Calculated results with some random noise added

α-Al2O3 (space group R-3c), F incorporated on the O sublattice paired with Zn incorporated on the Al sublattice (F_O–Zn_Al) by approximate HSE06 -> complex binding energy for neutral pair from neutral constituents (energy released on pairing) 7.91 eV
monoclinic ZrO2, Y incorporated on the Zr sublattice paired with Y incorporated on the Zr sublattice (Y_Zr–Y_Zr) by approximate HSE06 -> complex binding energy for Y_Zr^1- + Y_Zr^1- → (Y_Zr–Y_Zr)^2- (energy released on pairing) 0.37 eV